Surrogate-model predictions

formula & method & remark & separation work [J/m²] \\
\hline
TiN (001)/wurtzite-type ZnO (11−20) interface & ML-r2SCAN+rVV10 & this method failed a lab check: a work of adhesion's change between two substrates & 1.12 \\